Machine-learning estimates, not calculations

formula  symmetry  system  functional  result
Al2O3  -  Li_Al–V_Al pair in charge state -5, θ-phase  estimated r2SCAN  migration energy 2.15 eV
silicon  -  Cu interstitial in the -1 charge state  ML-predicted r2SCAN  activation energy for migration 0.43 eV
Ga2O3  -  interstitial P, q = -1, β-phase  ML-predicted r2SCAN  migration barrier 0.94 eV
GaSb  -  Mn_i carrying total charge +2, zinc-blende  surrogate HSE06  kinetic barrier to long-range diffusion 0.61 eV
BAs  F-43m  0 state of Sr on B moving with a neighbouring V_B, zinc-blende  surrogate HSE06  hopping barrier for long-range diffusion 3.74 eV
3C-SiC  -  In_Si–V_Si pair [-2]  ML-r2SCAN  migration barrier 4.1 eV
WSe2  -  La(i)(+3), bulk 2H  surrogate r2SCAN  migration barrier 1.61 eV
CaF2  -  interstitially diffusing Hf in the +4 charge state, fluorite-type  ML-estimated r2SCAN  migration barrier 3.02 eV
BeO  -  0 state of C interstitial, wurtzite  surrogate HSE06  migration barrier 2.02 eV
Sc2O3  Ia-3  -3 state of the La_Sc-V_Sc pair, bixbyite  surrogate r2SCAN  migration energy 2.8 eV
C  -  0 state of the interstitial Ag atom, diamond-cubic  ML-HSE06  kinetic barrier to long-range diffusion 3.63 eV
AlAs  F-43m  P(As) diffusing via V(As) in the -2 charge state, zinc-blende  surrogate r2SCAN  migration barrier 2.6 eV
zinc-blende ZnSe  -  S_int with charge -2  ML-r2SCAN  migration barrier 1.16 eV
GaP  F-43m  Sr in interstitial configuration, q = +2, zinc-blende  ML-estimated r2SCAN  rate-limiting migration barrier 1.44 eV
litharge-type SnO  -  mobile interstitial Zr [+2]  estimated r2SCAN  migration barrier 1.06 eV
rock-salt TaC  -  Cd(Ta) diffusing via V(Ta)  estimated r2SCAN  rate-limiting migration barrier 4.39 eV